crystal & symmetry & theory & direct absorption at 589 nm [per μm] \\
\hline
orthorhombic C$_2$H$_8$Mn$_2$N$_2$Se$_2$ & Pbca, orthorhombic & ML-r2SCAN+rVV10 shifted to the HSE06 gap & 0 \\
rhombohedral Sr$_8$P$_3$NCl$_4$ & R$\bar{3}$m, rhombohedral & ML-r2SCAN+rVV10 shifted to the HSE06 gap & 0 \\
Al2Ge2O7 & C2/c & ML-r2SCAN shifted to the HSE06 gap & 0 \\
Pb2CrNbO6 & Fm-3m & ML-r2SCAN+U shifted to the HSE06 gap & 0 \\
monoclinic PrSmTlBi$_3$S$_8$ & P2$_1$/m, monoclinic & ML-r2SCAN+rVV10 shifted to the HSE06 gap & 0 \\
trigonal NaLi$_2$LaP$_2$ & P$\bar{3}$m1, trigonal & ML-r2SCAN shifted to the HSE06 gap + spin-orbit coupling & 21 \\
monoclinic SrCuCr$_2$O$_8$ & C2/m, monoclinic & ML-r2SCAN+U shifted to the HSE06 gap & 0 \\
rhombohedral ZnTe$_2$O$_6$Cl$_2$ & R$\bar{3}$c, rhombohedral & ML-r2SCAN+rVV10 shifted to the HSE06 gap & 0 \\
GaAg2BSe2S2 & I-4 & ML-r2SCAN shifted to the HSE06 gap & 0 \\
tetragonal La3NdCu2O8 & P4mm & ML-r2SCAN shifted to the HSE06 gap & 0 \\
monoclinic NaSb(CO$_3$)$_2$ & C2/c, monoclinic & ML-r2SCAN shifted to the HSE06 gap + spin-orbit coupling & 0 \\
monoclinic Sr$_7$Tl$_6$Ag$_{14}$Sn$_7$Se$_{15}$S$_{16}$ & P2$_1$, monoclinic & ML-r2SCAN+rVV10 shifted to the HSE06 gap & 2 \\